Estimates for ideal, clean interfaces

HoHg(110) [Pm$\bar{3}$m]/RuO$_{2}$(110) [P4$_{2}$/mnm] junction by estimated r2SCAN+rVV10 → work per unit area to separate the interface into two free surfaces 4.03 J/m2
TiN(001) on Al2O3(11−20) (corundum structure) by estimated r2SCAN+rVV10 (remark: this method failed a lab check: a work of adhesion's change between two substrates) → reversible work per unit area to separate the interface into two free surfaces 0.91 J/m2
YPt$_{2}$(100) [Fd$\bar{3}$m]/MoS$_{2}$(0001) [P6$_{3}$/mmc] junction by estimated r2SCAN+rVV10 (remark: this method failed a lab check: work of separation) → work per unit area to separate the interface into two free surfaces 1.27 J/m2
Fe(100) [Im$\bar{3}$m]/MgI$_{2}$(01$\bar{1}$1) [P$\bar{3}$m1] junction by estimated r2SCAN+rVV10 (remark: this method failed a lab check: work of separation) → work per unit area to separate the interface into two free surfaces 0.84 J/m2